Ba8Sr2V6O25 [P3]
functional: ML-DFT-HSE06
predicted band gap: 4.3 eV